Estimated by a model fitted to DFT

compound, theory, remark, work of separation [J m⁻²]
cubic TaIr3(100) covered by hexagonal Re(0001), surrogate r2SCAN+rVV10, -, 5.9
Fm-3m TiC(100) on Pm-3m TiRe(110), surrogate r2SCAN+rVV10, -, 4.6
wurtz-stannite AgCd2GaS4(100) covered by hexagonal Co(0001), surrogate r2SCAN+rVV10, this method failed a lab check: work of separation, 1.9
orthorhombic MgGeN2(010) covered by orthorhombic NaAlF4(010), surrogate r2SCAN+rVV10, -, 0.6
P63/mmc V2AlC(0001) on F-43m GaAs(111)B, surrogate r2SCAN+rVV10, this method failed a lab check: work of separation, 3.5
Rh(001)–zinc blende-type BN(110) interface, surrogate r2SCAN+rVV10, this method failed its lab check, 2.5
CsCl-type NdHg(111) covered by β-Ta2N(11-2-1), surrogate r2SCAN+rVV10, -, 2.7
CsCl-type PrCd(100) covered by cubic NbO(100), surrogate r2SCAN+rVV10, -, 2.6